Read every value below as a machine-learned estimate of what the stated method would give, not as a calculation or measurement. Some random noise has been added.

Method: ML-r²SCAN+rVV10; property: separation energy per unit area (after relaxation, impurity kept on the side that minimizes the energy); structure: the interface between Au(001) and ZnF$_{2}$(110) containing 0.83 ML of O (remark: this method failed a lab check: a work of adhesion's change between two substrates); value: 0.5 J m-2.
For the relaxed separation work of rutile-type TiO$_{2}$(101) covered first with 13.0 N atoms per square nanometre and then with Re(0001) (remark: this method failed a lab check: a work of adhesion's change between two substrates), ML-r²SCAN+rVV10 yields 0.7 J m-2.
The ML-DFT (r2SCAN) result for the relaxed separation work (lower of the values for leaving the impurity on the film or on the substrate) of Ta(110) bonded to TiB(101) with Cl impurities at 4.3e14 cm⁻² in between (remark: not checked against measurements) is 3.0 J m-2.
For a film of Zn(0001) on corundum-type Al$_{2}$O$_{3}$(0001) with F at 7.7 atoms per nm² at the interface (remark: this method failed a lab check: a work of adhesion's change between two substrates), ML-r²SCAN+rVV10 gives the relaxed work of separation (cost per unit area of detaching the film, with the impurity on the more favourable face) as 1.69 J m-2.
As for a layer of Pd(111) on a substrate of Zr-terminated ZrB$_{2}$(0001) with a sheet density of 1.2e15 Mg atoms per cm² sandwiched between them (remark: this method has passed no lab check, and failed one on pairs that react), the work of separation after relaxation with ML-r²SCAN+rVV10 comes out at 3.3 J m-2.
Going by ML-r²SCAN+rVV10, the film-substrate work of separation (including relaxation, with the impurity remaining on the surface where it is more stable) for LaScO$_{3}$(100) covered first with 3.6e14 H atoms per square centimetre and then with Zn(0001) (remark: this method failed a lab check: a work of adhesion's change between two substrates) should be 0.7 J m-2.
What does ML-DFT (r2SCAN) give for the relaxed separation work of In(101) on NiSi$_{2}$(110) with 9.8e14 atoms/cm² of C trapped beneath the film (remark: not checked against measurements)? about 0.8 J m-2.
For a system consisting of Pd(111) on TiN(110) with O at a coverage of 1/2 ML trapped beneath the film (remark: this method has passed no lab check, and failed one on pairs that react), the ML-r²SCAN+rVV10 work of separation after relaxation is 1.2 J m-2.
The ML-r²SCAN+rVV10 result for the relaxed work of separation (impurity left on the energetically preferred surface) of Ag(111) in contact with W$_{2}$C(101) across an interface containing an amount of S equivalent to 0.25 ML (remark: this method has passed no lab check, and failed one on pairs that react) is 1.21 J m-2.
For a system consisting of Sb(0001) deposited over 1.9 H atoms per square nanometre on B-terminated ScB$_{2}$(11$\bar{2}$1) (remark: not checked against measurements), the ML-DFT (r2SCAN) relaxed separation work (lower of the values for leaving the impurity on the film or on the substrate) is about 1.05 J m-2.
We report the ML-DFT (r2SCAN) work of separation (relaxed, with the impurity staying on whichever surface gives the lower energy) for TiN(001) on Ru-terminated RuSi(111) with 10.2 Cl atoms per square nanometre where the two meet (remark: not checked against measurements) as about 1.1 J m-2.
For the relaxed work of separation (impurity left on the energetically preferred surface) for TiN(001) on Si-terminated V$_{3}$Si(111) with Cl at a dose of 4.4e14 cm^-2 trapped beneath the film (remark: this method has passed no lab check, and failed one on pairs that react), the ML-r²SCAN+rVV10 value is about 0.24 J m-2.
The relaxed separation work (lower of the values for leaving the impurity on the film or on the substrate) for the Cu(001)/Pd$_{2}$Si(11$\bar{2}$1) interface with 4.7 C atoms per square nanometre (remark: this method has passed no lab check, and failed one on pairs that react), according to ML-r²SCAN+rVV10, is 2.47 J m-2.
